WGa2 (I41/amd), (101) surface | ML-r²SCAN | half the trace of the surface stress tensor (tensile positive): 2.57 N/m
ordered CsMg1.2Hg0.8Cl5(101) surface (Pc) | ML-r²SCAN+rVV10 | half the trace of the surface stress tensor (tensile positive): 0.06 N/m
Nb15SnGe2P3(100) surface (P4/mmm) | ML-r²SCAN | half the trace of the surface stress tensor (tensile positive): 2.30 N/m
Sc3SiC(110) surface (Cmcm) | ML-r²SCAN | half the trace of the surface stress tensor (tensile positive): 0.94 N/m
CuMo6S8(11-20) surface (R-3) | ML-r²SCAN | half the trace of the surface stress tensor (tensile positive): 0.11 N/m
Ni2Cu (P63/mmc), (11-20) surface | ML-r²SCAN | half the trace of the surface stress tensor (tensile positive): 2.02 N/m
Ca2PdAs2 (C2/m), (100) surface | ML-r²SCAN+rVV10 | half the trace of the surface stress tensor (tensile positive): 0.56 N/m
Y6As5S(20-3) surface (C2/m) | ML-r²SCAN | half the trace of the surface stress tensor (tensile positive): 1.20 N/m
MoNi3 (P63/mmc), (10-11) surface | ML-r²SCAN | half the trace of the surface stress tensor (tensile positive): 2.52 N/m
MgBe3Ge2N4(110) surface (P4_2/mbc) | ML-r²SCAN | half the trace of the surface stress tensor (tensile positive): 1.10 N/m
Ba2AcNbO6 (C2/m), (100) surface | ML-r²SCAN | half the trace of the surface stress tensor (tensile positive): 0.39 N/m
Sc4NiIn12 (Im-3m), (100) surface | ML-r²SCAN | half the trace of the surface stress tensor (tensile positive): 1.54 N/m
Sc3Se5Cl7 (P21/m), (10-1) surface | ML-r²SCAN+rVV10 | half the trace of the surface stress tensor (tensile positive): 0.10 N/m
RbPdNp2S4(010) surface (Cmcm) | ML-r²SCAN | half the trace of the surface stress tensor (tensile positive): 0.12 N/m
Zr10Fe6O(101) surface (I-4) | ML-r²SCAN | half the trace of the surface stress tensor (tensile positive): 1.53 N/m
Si2P(110) surface (Fm-3m) | ML-r²SCAN | half the trace of the surface stress tensor (tensile positive): 0.82 N/m
In4HfN5(011) surface (Immm) | ML-r²SCAN | half the trace of the surface stress tensor (tensile positive): 1.10 N/m
SbSe2(0001) surface (P-3m1) | ML-r²SCAN+rVV10 | half the trace of the surface stress tensor (tensile positive): 0.13 N/m
Cu2PdCOCl5(101) surface (Pnma) | ML-r²SCAN+rVV10 | half the trace of the surface stress tensor (tensile positive): -0.05 N/m
EuAl2 (Fd-3m), (110) surface | ML-r²SCAN | half the trace of the surface stress tensor (tensile positive): 0.51 N/m
FeS(11-22) surface (P6_3/mmc) | ML-r²SCAN | half the trace of the surface stress tensor (tensile positive): 0.75 N/m
TlPbBi(170) surface (Cmc2_1) | ML-r²SCAN | half the trace of the surface stress tensor (tensile positive): 0.26 N/m
LaPt3Si(111) surface (Pm-3m) | ML-r²SCAN | half the trace of the surface stress tensor (tensile positive): 1.85 N/m
SiNi8 (I4/mmm), (110) surface | ML-r²SCAN | half the trace of the surface stress tensor (tensile positive): 2.20 N/m
Mg8Rh2Au(11-1) surface (C2/m) | ML-r²SCAN | half the trace of the surface stress tensor (tensile positive): 0.97 N/m
C4H12RaO10(001) surface (P-1) | ML-r²SCAN+rVV10 | half the trace of the surface stress tensor (tensile positive): 0.20 N/m
Rb2AcPuO6(010) surface (Fmm2) | ML-r²SCAN | half the trace of the surface stress tensor (tensile positive): 0.31 N/m
GaBiSe3(100) surface (Pnma) | ML-r²SCAN+rVV10 | half the trace of the surface stress tensor (tensile positive): 0.22 N/m
NiAsO3(10-1) surface (P-1) | ML-r²SCAN | half the trace of the surface stress tensor (tensile positive): 0.85 N/m
Mg10Mn3O16 (C2/m), (010) surface | ML-r²SCAN | half the trace of the surface stress tensor (tensile positive): 0.70 N/m
PtAu2CrO6(011) surface (P2_1/c) | ML-r²SCAN | half the trace of the surface stress tensor (tensile positive): 0.63 N/m
KAuSeS3 (P21/m), (001) surface | ML-r²SCAN | half the trace of the surface stress tensor (tensile positive): 0.03 N/m